tetragonal Ca$_{10}$Mg$_{3}$Zr$_{3}$O$_{6}$ (calcium magnesium zirconium oxide) [P4/mmm, no. 123] / ML-DFT (r2SCAN) / percentage of solar radiation absorbed by an opaque slab 51.3 %
triclinic AgTiNbO$_{5}$ (silver titanium niobium oxide) [P$\bar{1}$, no. 2] / ML-hybrid DFT (HSE06) / density 5.26 g cm⁻³
orthorhombic Cs$_{2}$ZnSn$_{3}$S$_{8}$ (cesium zinc tin sulfide) [P2$_{1}$2$_{1}$2$_{1}$, no. 19] / ML-r²SCAN+rVV10 / hole effective mass along c 7.3 mₑ
Li5Ni2Au5 [C2/m] / ML-DFT (r2SCAN) / largest local spin moment inside an integration sphere 0.58 μ_B
monoclinic Cs$_{3}$AlP$_{2}$ (cesium aluminum phosphide) [P2$_{1}$/c, no. 14] / ML-r²SCAN with spin–orbit coupling / spin-orbit-induced spin splitting in the valence band 0.00 meV
Cu$_{3}$Au (111) on NbSi$_{2}$ (11$\bar{2}$1) (C40 structure) / ML-r²SCAN+rVV10 (remark: this method failed a lab check) / contact angle 37 °
hexagonal intermetallic Ba$_{2}$Rh$_{7}$Al$_{12}$ [P$\bar{6}$, no. 174] / ML-DFT (r2SCAN) / r.m.s. Fermi speed 3.95 ×10⁵ m/s
orthorhombic Y$_{3}$C$_{3}$Pd$_{8}$ [Immm, no. 71] / ML-DFT (r2SCAN) / imaginary part of the dielectric constant due to interband transitions at 1.5 eV 19.6